A fitted model's guesses for real and hypothetical materials (not first-principles results)

[ML-r2SCAN+U] lutetium cobaltite [Pnma, #62], (121) surface plane: surface formation energy = 1.9 J/m2
[ML-r2SCAN] Na2Hg3S4 [Pbca, #61], (001) surface plane: surface formation energy = 0.3 J/m2
[ML-r2SCAN] HgSi7 [P-43m, #215], (211) surface plane: surface formation energy = 1.1 J/m2
[ML-r2SCAN+rVV10] LuSb15Cl48 [Cm, #8], (010) surface plane: surface formation energy = 0.2 J/m2
[ML-PBEsol] Ru3W [R-3m, #166], (0001) surface plane: surface formation energy = 2.6 J/m2
[ML-r2SCAN] Zr2RhCu [Fm-3m, #225], (211) surface plane: surface formation energy = 1.8 J/m2
[ML-r2SCAN] Rb4WS5 [P2_1/m, #11], (100) surface plane: surface formation energy = 0.2 J/m2
[ML-r2SCAN] Dy5Si3O12N [P6_3/m, #176], (20-23) surface plane: surface formation energy = 1.4 J/m2
[ML-r2SCAN] Sr2La4H13 [P-42m, #111], (100) surface plane: surface formation energy = 0.8 J/m2
[ML-r2SCAN+rVV10] CsTlCdSe2 [C2/m, #12], (001) surface plane: surface formation energy = 0.2 J/m2
[ML-r2SCAN] KAlAs2O7 [P-1], (001) surface: surface formation energy = 0.5 J/m2
[ML-r2SCAN+rVV10] La2FeCo6Ir6 [I-43m, #217], (100) surface plane: surface formation energy = 2.3 J/m2